Estimated by a model fitted to DFT

Within ML-r2SCAN+rVV10, the P-3m1 Pr2O2S(0001)/P4mm PbTiO3(100) interface is found to have a work of separation of 1.35 J/m². Within ML-r2SCAN+rVV10, the Fm-3m KI(110)/I4/mmm Sr4As2O(001) interface is found to have a work of separation of 0.32 J/m². C2/m NbTe2(20-1) on Pa-3 SrN2O6(111) was studied in ML-r2SCAN+rVV10 (remark: this method failed a lab check: work of separation), where its work of separation equals 0.23 J/m². Within ML-r2SCAN+rVV10, the P6_3mc AlN(10-10)/I-42d SiO2(110) interface is found to have a work of separation of 2.81 J/m².